P9Te62Se29 glass (at.%) | ML-r²SCAN+rVV10 (remark: a learned potential made the glass) | formation energy per atom 0.11 eV per atom
Ge9Si20Te47Se24 glass (at.%) | ML-r²SCAN+rVV10 (remark: a learned potential made the glass) | formation energy per atom -0.10 eV per atom
C10Si90 glass (ρ = 2.293 g/cm³) | ML-r²SCAN+rVV10 (remark: a learned potential made the glass) | formation energy per atom 0.29 eV per atom
Ta2O5–SiO2 glass (68.1 mol% Ta2O5, 31.9 mol% SiO2) | ML-r²SCAN+rVV10 (remark: a learned potential made the glass) | formation energy per atom -3.01 eV per atom
amorphous Fe92B8 oxynitride with 13% N | ML-r²SCAN+rVV10 (remark: a learned potential made the glass) | formation energy per atom -1.74 eV per atom
amorphous Co70Zr22Cr8 | ML-r2SCAN (remark: a learned potential made the glass) | formation energy per atom 0.02 eV per atom
amorphous Bi67Si33 | ML-r2SCAN (remark: a learned potential made the glass) | formation energy per atom 0.18 eV per atom
Si0.59Al0.27Hf0.14O0.75N0.75 glass | ML-r²SCAN+rVV10 (remark: a learned potential made the glass) | formation energy per atom -2.12 eV per atom